Surrogate-model predictions

- Pd(111) (Fm-3m)/TiGa3(001) (I4/mmm) interface: ML-predicted r²SCAN+rVV10 separation work 4.23 J/m^2
- Sr(001) on CaCO3(10−14) (calcite structure): ML-predicted r²SCAN+rVV10 (remark: this method failed a lab check: a work of adhesion's change between two substrates) ideal work of separation (W_sep) 0.54 J/m^2
- BaAgP(10-10) (P63/mmc)/PtO2(110) (Pnnm) interface: ML-predicted r²SCAN+rVV10 separation work 2.25 J/m^2
- WN(10-12) (P-6m2)/YbHg(110) (Pm-3m) interface: ML-predicted r²SCAN+rVV10 separation work 2.9 J/m^2
- Th(100) (Fm-3m)/TaO2(100) (P42/mnm) interface: ML-predicted r²SCAN+rVV10 separation work 2.1 J/m^2
- LiZn(100) (Fd-3m)/Al(100) (Fm-3m) interface: ML-predicted r²SCAN+rVV10 separation work 1.69 J/m^2
- HoTl(110) (Pm-3m)/Ba3P4(100) (Fdd2) interface: ML-predicted r²SCAN+rVV10 (remark: this method failed a lab check: work of separation) separation work 1.33 J/m^2
- La(111) on LiCl(001) (rock salt structure): ML-predicted r²SCAN+rVV10 (remark: this method failed a lab check: a work of adhesion's change between two substrates) ideal work of separation (W_sep) 0.41 J/m^2
- CrSb(0001) (P63/mmc)/NiSi(001) (Pnma) interface: ML-predicted r²SCAN+rVV10 separation work 2.35 J/m^2
- TiAl3(112) (I4/mmm)/As(0001) (R-3m) interface: ML-predicted r²SCAN+rVV10 separation work 1.01 J/m^2
- GaP(110) (F-43m)/Bi2In4S9(100) (P21/m) interface: ML-predicted r²SCAN+rVV10 separation work 0.7 J/m^2
- TiB(001) (Pnma)/LaSF(001) (P4/nmm) interface: ML-predicted r²SCAN+rVV10 (remark: this method failed a lab check: work of separation) separation work 1.76 J/m^2